Approximate values from a learned model (not first-principles results).

In$_2$SnS [I$\bar{4}$2d, no. 122], antisite S on the In sublattice, defect formation energy minimized over growth conditions
functional: ML-r2SCAN+rVV10 with HSE06 band edges
remark: further charges may be stable
formation energy with Fermi level at valence band top (charge +1): 2.64 eV

ZrP$_2$S$_6$ [P4$_2$/m, no. 84], S-site Br, defect formation energy minimized over growth conditions
functional: ML-r2SCAN with HSE06 band edges
remark: further charges may be stable
formation energy with Fermi level at valence band top (charge +1): -0.10 eV

TiO$_2$ [R$\bar{3}$m, no. 166], O-site I, defect formation energy minimized over growth conditions
functional: ML-r2SCAN+rVV10 with HSE06 band edges
remark: further charges may be stable
formation energy with Fermi level at valence band top (charge +1): -0.60 eV

MgB$_2$C$_2$ [Cmce, no. 64], C-site Sb, defect formation energy minimized over growth conditions
functional: ML-r2SCAN with HSE06 band edges
remark: further charges may be stable
formation energy with Fermi level at valence band top (charge +1): 3.50 eV

Na$_2$PtSe$_2$ [Cmc2$_1$, no. 36], Pt-site Er, defect formation energy minimized over growth conditions
functional: ML-r2SCAN with HSE06 band edges
remark: further charges may be stable
formation energy with Fermi level at valence band top (charge +1): 1.28 eV

Al2SiO5 [P-1], Hg on Si's site, in the growth that favours it most
functional: ML-r2SCAN with HSE06 band edges
remark: further charges may be stable
formation energy with Fermi level at valence band top (charge +1): 4.56 eV

BaSnS$_3$ [Pnma, no. 62], Sn-site Sb, defect formation energy minimized over growth conditions
functional: ML-r2SCAN+rVV10 with HSE06 band edges
remark: further charges may be stable
formation energy with Fermi level at valence band top (charge +1): -0.55 eV

MgBeZn2Te4 [I-42m], Zn vacancy, in the growth that favours it most
functional: ML-r2SCAN+rVV10 with HSE06 band edges
remark: further charges may be stable
formation energy with Fermi level at valence band top (charge +1): 2.20 eV

Mg3Al14O24 [Cm], Al vacancy, in the growth that favours it most
functional: ML-r2SCAN with HSE06 band edges
remark: further charges may be stable
formation energy with Fermi level at valence band top (charge +1): 5.16 eV

ZnSe [P6$_3$mc, no. 186], Zn-site Al, defect formation energy minimized over growth conditions
functional: ML-r2SCAN with HSE06 band edges
remark: further charges may be stable
formation energy with Fermi level at valence band top (charge +1): -1.49 eV

Sr2GaNbO6 [I4/m], F on O's site, in the growth that favours it most
functional: ML-r2SCAN with HSE06 band edges
remark: further charges may be stable
formation energy with Fermi level at valence band top (charge +1): -2.57 eV

Y$_2$Sc$_4$Si$_3$O$_{15}$ [I4$_1$/amd, no. 141], H at an interstitial site, defect formation energy minimized over growth conditions
functional: ML-r2SCAN with HSE06 band edges
remark: further charges may be stable
formation energy with Fermi level at valence band top (charge +1): -1.88 eV

RaSnO3 [Pm-3m], interstitial O, in the growth that favours it most
functional: ML-r2SCAN with HSE06 band edges
remark: further charges may be stable
formation energy with Fermi level at valence band top (charge +1): 2.38 eV

CaCd3AgBiSe9 [P21/c], interstitial Se, in the growth that favours it most
functional: ML-r2SCAN+rVV10 with HSE06 band edges
remark: further charges may be stable
formation energy with Fermi level at valence band top (charge +1): 0.93 eV

CdZn$_2$S$_3$ [Fdd2, no. 43], S interstitial, defect formation energy minimized over growth conditions
functional: ML-r2SCAN+rVV10 with HSE06 band edges
remark: further charges may be stable
formation energy with Fermi level at valence band top (charge +1): 1.23 eV

LiBaAs [P$\bar{6}$m2, no. 187], Li-site vanadium, defect formation energy minimized over growth conditions
functional: ML-r2SCAN+rVV10 with HSE06 band edges
remark: further charges may be stable
formation energy with Fermi level at valence band top (charge +1): 0.34 eV

MgZn$_3$S$_4$ [P$\bar{4}$3m, no. 215], S-site N, defect formation energy minimized over growth conditions
functional: ML-r2SCAN with HSE06 band edges
remark: further charges may be stable
formation energy with Fermi level at valence band top (charge +1): 2.67 eV

BaLaBiO$_4$ [Imma, no. 74], missing Ba atom, defect formation energy minimized over growth conditions
functional: ML-r2SCAN with HSE06 band edges
remark: further charges may be stable
formation energy with Fermi level at valence band top (charge +1): 2.66 eV

AlGaWO$_6$ [P4$_2$/mnm, no. 136], missing W atom, defect formation energy minimized over growth conditions
functional: ML-r2SCAN with HSE06 band edges
remark: further charges may be stable
formation energy with Fermi level at valence band top (charge +1): 7.07 eV

Y2C2O7 [P21/c], interstitial O, in the growth that favours it most
functional: ML-r2SCAN with HSE06 band edges
remark: further charges may be stable
formation energy with Fermi level at valence band top (charge +1): 1.81 eV

KRbPa$_4$O$_{10}$F$_2$ [P4/mmm, no. 123], F-site Te, defect formation energy minimized over growth conditions
functional: ML-r2SCAN with HSE06 band edges
remark: further charges may be stable
formation energy with Fermi level at valence band top (charge +1): 0.88 eV

BeZnSi$_2$As$_4$ [I$\bar{4}$, no. 82], Zn-site Er, defect formation energy minimized over growth conditions
functional: ML-r2SCAN with HSE06 band edges
remark: further charges may be stable
formation energy with Fermi level at valence band top (charge +1): 1.93 eV

HgCdTe2 [P3m1], V on Cd's site, in the growth that favours it most
functional: ML-r2SCAN+rVV10 with HSE06 band edges
remark: further charges may be stable
formation energy with Fermi level at valence band top (charge +1): 0.79 eV

La$_4$As$_2$Se$_3$ [Immm, no. 71], Se-site F, defect formation energy minimized over growth conditions
functional: ML-r2SCAN+rVV10 with HSE06 band edges
remark: further charges may be stable
formation energy with Fermi level at valence band top (charge +1): -0.38 eV